Surrogate-model predictions

Q: What does ML-predicted r2SCAN+rVV10 give for the HfRu(111)/TiGa3(101) interface?
A: The ideal work of separation is 4.31 J m⁻².

Task: estimate the ML-predicted r2SCAN+rVV10 result for Pm-3m PbTiO3(100) on Pm-3m CsCl(110).
Answer: ideal work of separation 0.61 J m⁻²